Estimates, from a fitted model

ML-estimated thermal conductivity λ [W/(cm K)]:
Cu0.96In0.3Ga0.7Te2 = 0.0340
Mg3InBi3 = 0.0138
FePdSb (No. 216) = 0.108
Bi2Cl4O13 = 0.0115
Ba2NbNO3 = 0.0163
Ca4La3ErO10 (No. 8) = 0.0141
KNdTi2O6 = 0.0239
Ga9AgSe12S2 = 0.0140
Cs3In2Br9 (No. 164) = 0.00440
SiBi2Se5 = 0.0065
CaMgSi2S6 = 0.0192
Cu12Sb4Te13 = 0.0131
Zn2WO4 = 0.0354
SmOSbTe2 = 0.0110
Sr4ErB3O10 = 0.0156
ZnBiTeO = 0.0191
S2Pd3Cd2 = 0.164
Cs3Tb2Br6Cl3 = 0.00486
KSmW2O8 = 0.0264
Al3CeFeS7 = 0.0129
YbMg2As2 = 0.0357
TiCoAs (F-43m) = 0.193
Ba0.04Zn0.84Cd0.12Se0.2S0.8 (No. 216) = 0.0271
Li2TeOs2Se4 = 0.0261